Approximate values: calculated results with some random noise added.

With exchange and correlation described by approximate r2SCAN, the energy of the highest saddle point for an impurity jump for vacancy-mediated sulfur diffusion on the oxygen sublattice in rock salt MgO (Fm3̄m, q = +2) is 1.7 eV.
The predicted relative energy of the most stable configuration found at 3.61 Å separation (q = +1, closest pair set to zero) for Ga on Sn's site next to a vacancy of O in rutile SnO2 (P42/mnm), using approximate r2SCAN, is about 1.01 eV.
The ΔEv (InGaP₂ relative to MgO) obtained with approximate r2SCAN+rVV10 with HSE06 band edges for P-4m2 InGaP2(100) [zincblende (110)] on Fm-3m MgO(100) is about 2.0 eV.
Evaluating the Eb (neutral defects, positive = bound) for a tungsten–tin defect pair (W_{Hf}–Sn_{Hf}) in baddeleyite-type HfO₂ with approximate HSE06 gives about 0.0 eV.
The approximate HSE06 data give the charge-state transition level (2+/0) referenced to the VBM for a strontium–lutetium defect pair (Sr_{Hf}–Lu_{Hf}) in monoclinic HfO₂ (P2₁/c) (remark: the host may rearrange around Lu_Hf–Sr_Hf(+2); the host may rearrange around Lu_Hf–Sr_Hf(0)) as 0.56 eV.
